Within ML-HSE06, Sn₃TeP₂O₁₂ (R3̄c, No. 167) is found to have a ΔH_f of -1.6 eV atom⁻¹.
KLiC₆SN₈ (P1̄, No. 2) was studied in ML-HSE06, where its predicted electronic band gap equals 4.5 eV.